Machine-learning estimates, not calculations

YOF (01-12) (R-3m) covered by Ti2AlN (0001) (P63/mmc) by ML-predicted r2SCAN+rVV10 (remark: this method failed a lab check: work of separation) => work of interfacial separation 1.79 J/m^2
Fd-3m TiW(111) [bcc (111)] on P6/mmm LaCu2(10-10) by ML-predicted r2SCAN+rVV10 => work of interfacial separation 4.18 J/m^2
Re (10-10) (P63/mmc) covered by ErSb (100) (Fm-3m) by ML-predicted r2SCAN+rVV10 => work of interfacial separation 2.77 J/m^2
C (111) (Fd-3m) covered by RbLuSe2 (10-14) (R-3m) by ML-predicted r2SCAN+rVV10 => work of interfacial separation 1.11 J/m^2
HgI2 (001) (P42/nmc) covered by YNi2 (100) (Fd-3m) by ML-predicted r2SCAN+rVV10 (remark: this method failed a lab check: work of separation) => work of interfacial separation 2.06 J/m^2
Fd-3m LiGa(111) on F-43m AlP(110) by ML-predicted r2SCAN+rVV10 (remark: this method failed a lab check: work of separation) => work of interfacial separation 0.88 J/m^2
RuSi (100) (P213) covered by InSe (0001) (P-6m2) by ML-predicted r2SCAN+rVV10 => work of interfacial separation 0.8 J/m^2
OsSi (100) (P213) covered by TiSe (10-10) (P63/mmc) by ML-predicted r2SCAN+rVV10 (remark: this method failed a lab check: work of separation) => work of interfacial separation 2.69 J/m^2